Formula	Functional	Remark	Effective work function (EWF) [eV]
BaCd on amorphous ZrO2 with 4.5 O/nm² between them	ML-r2SCAN	a learned potential made the glass; this method failed a lab check	3.63
film of Au₃Pt on a-HfO₂, interfacial oxygen 2 nm⁻²	ML-r2SCAN	a learned potential made the glass; this method failed a lab check	5.80
crystalline Hf3Au on amorphous HfSiO4 with 7 O/nm² between them	ML-r2SCAN	a learned potential made the glass; this method failed a lab check	3.89
film of CaTi on a-ZrO₂, interfacial oxygen 4.5 nm⁻²	ML-r2SCAN	a learned potential made the glass; this method failed a lab check	3.52
film of crystalline W₃AlN₄ on a-HfO₂	ML-r2SCAN	a learned potential made the glass; this method failed a lab check	4.20
film of crystalline HfZrN₂ on a-HfSiO₄	ML-r2SCAN	a learned potential made the glass; this method failed a lab check	4.71
film of BaSi on a-Al₂O₃	ML-r2SCAN	a learned potential made the glass; this method failed a lab check	3.26
film of crystalline V₃NbC₄ on a-ZrO₂	ML-r2SCAN	a learned potential made the glass; this method failed a lab check	4.22
film of Bi₃Hf on a-ZrO₂, interfacial oxygen 4.5 nm⁻²	ML-r2SCAN	a learned potential made the glass; this method failed a lab check	4.03
film of BiY on a-Al₂O₃	ML-r2SCAN	a learned potential made the glass; this method failed a lab check	3.44
ScNb on amorphous Al2O3	ML-r2SCAN	a learned potential made the glass; this method failed a lab check	3.47
Co3Pb on amorphous HfO2	ML-r2SCAN	a learned potential made the glass; this method failed a lab check	4.28
film of TiTl on a-ZrO₂	ML-r2SCAN	a learned potential made the glass; this method failed a lab check	3.80
film of NiSi₃ on a-Al₂O₃	ML-r2SCAN	a learned potential made the glass; this method failed a lab check	4.06
film of GaLa on a-HfO₂	ML-r2SCAN	a learned potential made the glass; this method failed a lab check	3.28
film of crystalline NbRu on a-Al₂O₃, interfacial oxygen 4.5 nm⁻²	ML-r2SCAN	a learned potential made the glass; this method failed a lab check	4.55
film of TcY on a-SiO₂	ML-r2SCAN	a learned potential made the glass; this method failed a lab check	3.17
film of Ta₃Pd on a-HfO₂	ML-r2SCAN	a learned potential made the glass; this method failed a lab check	3.82
film of LuTi on a-ZrO₂	ML-r2SCAN	a learned potential made the glass; this method failed a lab check	3.58
film of largely disordered SrW on a-HfO₂	ML-r2SCAN	a learned potential made the glass; this method failed a lab check	3.30
film of crystalline W₃Cr on a-ZrO₂, interfacial oxygen 7 nm⁻²	ML-r2SCAN	a learned potential made the glass; this method failed a lab check	4.27
film of crystalline TiWC₂ on a-HfO₂	ML-r2SCAN	a learned potential made the glass; this method failed a lab check	4.21
crystalline Si3MoC4 on amorphous HfO2	ML-r2SCAN	a learned potential made the glass; this method failed a lab check	4.07
HfSc on amorphous Al2O3 with 2 O/nm² between them	ML-r2SCAN	a learned potential made the glass; this method failed a lab check	3.47
film of largely disordered Cr₃Ca on a-Al₂O₃	ML-r2SCAN	a learned potential made the glass; this method failed a lab check	3.29
film of Sb₃Pd on a-ZrO₂, interfacial oxygen 4.5 nm⁻²	ML-r2SCAN	a learned potential made the glass; this method failed a lab check	5.05
film of Pb₃Co on a-Al₂O₃	ML-r2SCAN	a learned potential made the glass; this method failed a lab check	4.11
film of crystalline Sb₃MoN₄ on a-HfO₂, interfacial oxygen 4.5 nm⁻²	ML-r2SCAN	a learned potential made the glass; this method failed a lab check	4.78
film of NbY on a-HfO₂	ML-r2SCAN	a learned potential made the glass; this method failed a lab check	3.30
film of Mn₃Ni on a-Al₂O₃	ML-r2SCAN	a learned potential made the glass; this method failed a lab check	4.34
film of Ba₃Ca on a-Al₂O₃, interfacial oxygen 4.5 nm⁻²	ML-r2SCAN	a learned potential made the glass; this method failed a lab check	3.14
film of crystalline Pt₃W on a-HfO₂	ML-r2SCAN	a learned potential made the glass; this method failed a lab check	4.82